ML-estimated fundamental band gap [Si₀.₈₄P₀.₁₆] = 1.06 electron volts
ML-estimated fundamental band gap [Na₂PtI₂O₄N₄] = 2.53 electron volts
ML-estimated fundamental band gap [BaInIO₂ (#63)] = 3.77 electron volts
ML-estimated fundamental band gap [Pnma NaSc(WO3)2] = 0.95 electron volts
ML-estimated fundamental band gap [Si₀.₉₇Sn₀.₀₃O₂] = 7.82 electron volts
ML-estimated fundamental band gap [TiSnTe₆] = 0.61 electron volts
ML-estimated fundamental band gap [Cr₀.₁₅Ti₀.₈₅Cl₂] = 2.48 electron volts
ML-estimated fundamental band gap [CsCdBr₂.₉₄Cl₀.₀₆ (#194)] = 3.71 electron volts
ML-estimated fundamental band gap [CoCr2O6] = 1.54 electron volts
ML-estimated fundamental band gap [Cs₃Hg₂I₇] = 2.81 electron volts
ML-estimated fundamental band gap [AgFePSe₃] = 1.52 electron volts
ML-estimated fundamental band gap [Sn₀.₇Ge₀.₃Se] = 0.99 electron volts
ML-estimated fundamental band gap [AlSb₀.₉As₀.₁ (#186)] = 1.95 electron volts
ML-estimated fundamental band gap [Zn₂GeTe₄ (#62)] = 0.73 electron volts
ML-estimated fundamental band gap [Sr1.92Eu0.08Cu2HfS5] = 1.82 electron volts
ML-estimated fundamental band gap [ZnSO₃.₈₄F₀.₁₆] = 6.59 electron volts